compound	space group	case	method	remark	charge-state transition level (+1/0) referenced to the VBM [eV]
PtZnLa2O6	P21/c	Ti atom occupying a La lattice site	ML-HSE	further charges may be stable	2.21
HgS	P3221	La on Hg's site	ML-r²SCAN+rVV10 with HSE06 band edges	further charges may be stable	2.03
BaSe	Fm-3m	interstitial H	ML-r²SCAN+rVV10 with HSE06 band edges	further charges may be stable	1.74
CNAS (NbAl3Ca3Si2O14)	-	Br atom occupying an O lattice site	ML-DD-RSH-CAM	further charges may be stable	5.67
YN	Fm-3m	O atom occupying a N lattice site	ML-DD-RSH-CAM	further charges may be stable	1.13
InSiTe3	C2/m	Br on Te's site	ML-HSE	further charges may be stable	1.05
Ba2O3	P63/mmc	H at an interstitial site	ML-HSE	further charges may be stable	1.35
PoO2	Fm-3m	Se atom occupying a Po lattice site	ML-HSE	further charges may be stable	0.74
Li2CN2	I4/mmm	Zn atom occupying a Li lattice site	ML-DD-RSH-CAM	further charges may be stable	5.17
Zn2OSe	P21212	Se-on-Zn antisite defect	ML-HSE	further charges may be stable	0.73
Al5C3N	P63/mmc	Te atom occupying a N lattice site	ML-r²SCAN with HSE06 band edges	further charges may be stable	2.39
Cd2Ge2AsP3	C2	Ge-on-Cd antisite defect	ML-r²SCAN with HSE06 band edges	further charges may be stable	0.96